Values estimated by a neural network (not simulated directly).

Within ML-r2SCAN meta-GGA, Hf$_2$MgScN$_4$ (No. 221) is found to have a bulk modulus of 237 GPa.